crystal  functional  remark  Schottky barrier to the conduction band [eV]
LaRh(010) (Cmcm)/Zr2N2S(0001) (P6_3/mmc)  ML-r2SCAN+rVV10 with HSE06 band edges  this method failed a lab check  -0.11